In place of calculations or measurements, all entries below give a machine-learned model's estimate of what the named method would yield. Some random noise has been added.

The surrogate HSE06 number for the binding energy (separated minus paired, all defects neutral) of a single Ag atom replacing Ge immediately neighbouring substitutional Bi on the Ge site in SiGe, ordered as zinc blende (the real alloy is random) is 0.8 eV.
Method: surrogate HSE06; property: neutral-state binding energy; structure: the centre in SiGe, ordered as zinc blende (the real alloy is random) resulting from the capture of one Nb atom in an interstitial position by a vacancy left by a missing Ge atom; value: about 2.1 eV.
Next is the complex formed when a single Pt interstitial joins a vacant site bordered by two N in substitutional positions in Si (Fd-3m) (remark: all defects neutral), where surrogate HSE06 puts the incremental interstitial binding energy at 2.9 eV.
Using surrogate HSE06, we find that the incremental interstitial binding energy for a single Al interstitial attached to the Te2V cluster in silicon (remark: all defects neutral) is 3.4 eV.
Turning to the defect in silicon made by adding an interstitial W atom to a complex of one vacancy and three B on adjoining lattice sites, the surrogate HSE06 incremental binding energy (separate cluster and interstitial minus the combined complex, all neutral) amounts to about 3.9 eV.
The surrogate HSE06 data give the neutral-pair binding energy for a complex of Sc occupying one Si site and an interstitial H atom at nearest-neighbour separation in silicon as 2.4 eV.
The binding energy (cost of moving the two defects far apart, all species neutral) for substitutional Y and interstitial Pt in adjacent positions in the Ge lattice, according to surrogate HSE06, is 2.8 eV.
What does surrogate HSE06 give for the defect-defect binding energy of a single Zr interstitial and Mn on the Ge sublattice on neighbouring sites in germanium (remark: all defects neutral)? about 2.6 eV.
The surrogate HSE06 result for the neutral-pair binding energy of one Mn atom in an interstitial position and Li at a site normally held by Si on neighbouring sites in Si (Fd-3m) is 2.4 eV.
According to surrogate HSE06, the neutral-pair binding energy for substitutional Fe and the Fe_Si substitutional defect side by side in silicon equals 1.25 eV.
Note that the surrogate HSE06 interstitial trapping energy for the vacancy-centred SeV cluster in silicon after capturing the Ti_i defect (remark: all defects neutral) is 3.0 eV.
In the case of the nearest-neighbour configuration of Cu at a site normally held by Ge and the Pt-on-Si substitution in SiGe (F-43m), the complex binding energy (sum of the two neutral formation energies minus that of the neutral pair) from surrogate HSE06 is about 0.8 eV.
In the case of Co at an interstitial site attached to a monovacancy with two Te substituted in its first shell in silicon, the interstitial detachment energy (cost of moving the added interstitial far from the cluster, all species neutral) from surrogate HSE06 is 2.2 eV.
Surrogate HSE06 | the defect in Ge (Fd-3m) made by adding a single Cu interstitial to the N3V cluster | interstitial detachment energy (cost of moving the added interstitial far from the cluster, all species neutral) | 2.7 eV
The overall binding energy obtained with surrogate HSE06 for the Mg2V cluster in Si (remark: all defects neutral) is about 4.3 eV.
Surrogate HSE06 | vanadium substituting for Ge as a nearest neighbour of substitutional Mg on the Ge site in SiGe, ordered as zinc blende (the real alloy is random) | neutral binding energy (referenced to the two isolated neutral defects, positive if pairing is favoured) | 1.6 eV
Next is a vacancy with three Sb and one Mg on neighbouring lattice sites in germanium, where surrogate HSE06 puts the full dissociation energy (cost of separating the cluster into a vacancy and individual dopants, all neutral) at 6.16 eV.
Our surrogate HSE06 estimate of the defect-pair binding energy for SiGe, ordered as zinc blende (the real alloy is random) containing the Nb-on-Ge substitution and the Nb-on-Si substitution as nearest neighbours (remark: all defects neutral) is 1.6 eV.
